Within ML-r²SCAN with HSE06 band edges, Br<sub>O</sub> in orthorhombic Ba<sub>2</sub>SiO<sub>4</sub> [Pnma] (under the most favorable growth conditions for the defect) (remark: further charges may be stable) is found to have a formation energy for E<sub>F</sub> in the middle of the band gap of 2.17 eV.